Hf5Zr10Ge16Bi (I-4m2); ML-GGA-PBEsol; net magnetic moment μ 0.00 μB per atom
AsCsRb2 (Fm-3m, no. 225); ML-r²SCAN; net magnetic moment μ 0.00 μB per atom